Sn3PtPd4La2 (P-4m2, no. 115) by ML-r2SCAN → product of resistivity and electron mean free path along the least favourable axis 32.6 ×10⁻¹⁶ Ω m²
ZnPd5Ta (P4/mmm, no. 123) by ML-r2SCAN → product of resistivity and electron mean free path along the least favourable axis 36.0 ×10⁻¹⁶ Ω m²
ReGe2 (C2/m, no. 12) by ML-r2SCAN → product of resistivity and electron mean free path along the least favourable axis 65 ×10⁻¹⁶ Ω m²
Ti3C (P42/mnm) by ML-r2SCAN → product of resistivity and electron mean free path along the least favourable axis 22.5 ×10⁻¹⁶ Ω m²
InPa2Sb (P63/mmc, no. 194) by ML-r2SCAN → product of resistivity and electron mean free path along the least favourable axis 37.3 ×10⁻¹⁶ Ω m²
AuPd5In2Sc5Hf (R3m, no. 160) by ML-r2SCAN → product of resistivity and electron mean free path along the least favourable axis 22.9 ×10⁻¹⁶ Ω m²
Pt2MgSc3 (P-3m1, no. 164) by ML-r2SCAN → product of resistivity and electron mean free path along the least favourable axis 23.2 ×10⁻¹⁶ Ω m²
GaIn2Zn12Ge16 (R-3, no. 148) by ML-r2SCAN → product of resistivity and electron mean free path along the least favourable axis 38.2 ×10⁻¹⁶ Ω m²
GaZn12 (I4/mmm, no. 139) by ML-r2SCAN → product of resistivity and electron mean free path along the least favourable axis 10.2 ×10⁻¹⁶ Ω m²
LaPtCu4 (Cmmm) by ML-r2SCAN → product of resistivity and electron mean free path along the least favourable axis 19.9 ×10⁻¹⁶ Ω m²
AlMg2Ca3 (P1, no. 1) by ML-r2SCAN → product of resistivity and electron mean free path along the least favourable axis 28.1 ×10⁻¹⁶ Ω m²
TiAuS2 (R-3m, no. 166) by ML-r2SCAN+rVV10 → product of resistivity and electron mean free path along the least favourable axis 24.7 ×10⁻¹⁶ Ω m²
MgSi2 (C2/m) by ML-r2SCAN → product of resistivity and electron mean free path along the least favourable axis 45.0 ×10⁻¹⁶ Ω m²
Zr2GeAs3 (P-4m2, no. 115) by ML-r2SCAN → product of resistivity and electron mean free path along the least favourable axis 80 ×10⁻¹⁶ Ω m²
Pd10Mn2TbCa3 (P4/nmm, no. 129) by ML-r2SCAN → product of resistivity and electron mean free path along the least favourable axis 29.9 ×10⁻¹⁶ Ω m²
La7In3 (Immm) by ML-r2SCAN → product of resistivity and electron mean free path along the least favourable axis 34.5 ×10⁻¹⁶ Ω m²